Estimates for ideal, clean interfaces

Q: What does surrogate r2SCAN+rVV10 give for Im-3m W(110) on Fm-3m ErAs(100)?
A: The ideal work of separation (W_sep) is 2.59 J/m2.

Task: estimate the surrogate r2SCAN+rVV10 result for hexagonal NbN(10-10)/C40 NbGe2(10-10).
Answer: ideal work of separation (W_sep) 2.06 J/m2

Q: What does surrogate r2SCAN+rVV10 give for D0a TaNi3(010)/tetragonal CuAu(001)?
A: The ideal work of separation (W_sep) is 4.27 J/m2.

Task: estimate the surrogate r2SCAN+rVV10 result for tetragonal Y2BiO2(101)/cubic Fe(110).
Answer: ideal work of separation (W_sep) 1.72 J/m2